Approximate values: calculated results with some random noise added.

With the approximate HSE functional, the metastable transition level below conduction band (-1/-2) for the Mg(In)–V(In) pair in zinc-blende indium(III) phosphide (F-43m) (remark: Mg_In–v_In can rearrange into a lower defect) works out to about 0.8 eV.
[approximate HSE] The metastable transition level below conduction band (+2/+1) for the Sn(Si)–V(O) pair in low quartz (silicon dioxide) (remark: Sn_Si–v_O(+2) may not be converged) is 5.84 eV.
Based on approximate HSE, the metastable transition level below conduction band (+2/+1) for the C(O)–Nb(Zr) pair in m-zirconium oxide is estimated at about 2.43 eV.
Approximate HSE predicts the metastable transition level below conduction band (+2/+1) for the In(Ga)–V(O) pair in beta-gallia (C2/m) to be 1.4 eV.
This section concerns Ga on Al's site next to Zn on Al's site in α-Al2O3 (R-3c) (remark: some electrons of Ga_Al–Zn_Al(-3) may be the host's own), whose metastable transition level below conduction band (-2/-3) in approximate HSE is 0.62 eV.
For the metastable transition level below conduction band (-1/-2) for Si on Ge's site next to a vacancy of Ge in alpha-quartz GeO2 (P3121) (remark: the host may rearrange around Si_Ge–v_Ge(-2); Si_Ge–v_Ge can rearrange into a lower defect), the approximate HSE value is 1.2 eV.
The value we adopt for the approximate HSE metastable transition level below conduction band (+2/+1) of N on O's site in bixbyite In2O3 (Ia-3) is 0.9 eV.
According to approximate HSE, the metastable transition level below conduction band (-1/-2) for C on N's site next to P on Si's site in beta-Si3N4 (P63/m) equals about 1.66 eV.
The metastable transition level below conduction band (+1/0) for Ca on Hf's site next to Nb on Hf's site in monoclinic HfO2 (P21/c) (remark: the host may rearrange around Ca_Hf–Nb_Hf(+1)), according to approximate HSE, is about 4.72 eV.
For the metastable transition level below conduction band (+2/+1) of the N(O)–H(i) pair in monoclinic gallia, approximate HSE yields about 2.22 eV.
